Predictions of a model fitted to DFT for materials that may not exist (not first-principles results)

According to ML-r²SCAN, the strontium cerium hafnium oxide Sr2CeHfO6 [P21/c] has an electron effective mass of 48 m_e. At the ML-r²SCAN+rVV10 level, In3Sn3Sb2Rh3Br24 [P-31c] shows an estimated band gap of 1.1 eV. At the ML model of the study of a defect (r²SCAN, against HSE06's band edges) level, interstitial F in Ga2Al4O9 [P-3c1] (remark: further charges may be stable) shows a defect's formation energy in mid-gap, under the growth that favours it of 4.8 eV. At the ML-r²SCAN level, AlNSi2 [Cmcm] shows a plasma frequency of 2.6 eV. According to ML-r²SCAN+U, the yttrium palladium tungsten oxide Y11PdW12O48 [Pm] has a formation energy of -2.9 eV/atom. According to ML-r²SCAN+rVV10, a film of BaMg2Bi2(0001) [P-3m1] on CoAsS(100) [Pca21], coincidence cell 4 (remark: this method failed a lab check) has a work of separation of 1.1 J/m². According to ML-r²SCAN with HSE06 band edges, a Pd2Ga/AlGaAs2(001) stack (remark: this method failed a lab check) has an electron barrier of 1.0 eV. At the ML-r²SCAN level, the (123) face of CrNi4 intermetallic [Immm] shows a work function of 4.9 eV. According to ML-HSE, the lithium barium yttrium telluride LiBaYTe3 [Cmcm] has an estimated band gap of 1.6 eV. At the ML-r²SCAN level, a dilute Zr impurity in face-centered cubic Rh shows a heat of solution from its element of -2.3 eV. At the ML-HSE level, glassy Al0.65Ge0.28Ta0.07O1.71 (remark: a learned potential made the glass) shows an estimated gap with tail states of 5.0 eV. According to ML-r²SCAN, Ba3In4 intermetallic [Immm] has a plasma frequency of 2.1 eV. According to ML-r²SCAN, the plutonium chromium titanium sulfide Pu2Cr3TiS8 [R-3m] (remark: without LO-TO splitting) has a highest zone-center phonon of 354 cm-1. According to ML-r²SCAN, the (010) face of BaSb2Pd [Cmcm] has an adsorption energy of H by r2SCAN of 0.0 eV. According to ML-r²SCAN, amorphous Y48Ta29Si23 oxynitride with 28% N (remark: a learned potential made the glass) has an estimated gap with tail states of 3.1 eV. At the ML-r²SCAN level, Mg2IrGa6 intermetallic [Fmm2] shows a plasma frequency of 4.7 eV. According to an ML model of a dielectric-dependent hybrid with spin–orbit coupling, the NaTaxNb1−xO3 (x = 0.5)–SrSnxTi1−xO3 (x = 0.5) heterointerface, pseudomorphic on SrTiO3(001) (remark: this method failed a lab check) has an electron barrier from the first layer into the second of 1.3 eV. According to ML-HSE, the (001) face of ordered ZnTe0.5S0.5 [I-42d] (from the bulk band edges) has an ionization potential of 5.7 eV. At the ML-r²SCAN level, Y2AsNF [I-4m2] shows a formation energy of -2.3 eV/atom. According to ML-r²SCAN, Ba4AuAsO [Cmcm] has an estimated band gap of 0.0 eV. At the ML-HSE06 with spin–orbit coupling level, the GaAs–InxGa1−xP (x = 0.875) heterointerface, pseudomorphic on Ge(110) (remark: this method failed a lab check) shows an electron barrier from the first layer into the second of -0.1 eV. At the ML-HSE level, amorphous Ge15As6S79 (remark: a learned potential made the glass) shows an estimated gap without tail states of 3.1 eV. At the ML-r²SCAN level, the (001) surface of Mg5O2(PO4)2 [P-1] (from the bulk band edges) shows an ionization potential of 6.9 eV. At the ML model of the study of adsorption in HSE06+D4 (starting from r²SCAN+rVV10's structures) level, the (100) face of NaBiSiS4 [P4/nnc] shows an adsorption energy of CO by HSE06+D4 of -0.2 eV. According to ML-HSE, the beryllium nickel oxide BeNi3O4 [I-42m] has an estimated band gap of 3.1 eV. According to ML-r²SCAN, the (103) face of MnCo2Al3 intermetallic [P4/mmm] has a work function of 4.7 eV. According to ML-r²SCAN+rVV10 with HSE06 band edges, La2SiO5(010) [P21/c] on top of HfSiO4(100) [I41/amd] has a valence offset (film less substrate) of 0.9 eV. According to ML-r²SCAN with hybrid band edges, a-Mg0.6Hf0.4O1.4 on top of Si (remark: a learned potential made the glass; this method failed a lab check) has an electron barrier of 1.6 eV. According to ML-r²SCAN+rVV10, a neutral Bi vacancy in BiRhS2 [C2/c] (Bi-rich) has a formation energy of 1.1 eV. According to ML-r²SCAN, SmCuPd intermetallic [P-62m] has a resistivity at 300 K of 32 μΩ cm. According to an ML model of a dielectric-dependent hybrid with spin–orbit coupling, the PbHfxSn1−xO3 (x = 0.25)–BaTixGe1−xO3 (x = 0.25) heterointerface, pseudomorphic on BaSnO3(001) (remark: this method failed a lab check) has a hole barrier from the first layer into the second of 0.3 eV. At the ML-r²SCAN level, the thallium calcium vanadium oxide TlCaVO5 [C2/c] shows an electronic permittivity by r2SCAN of 4.3.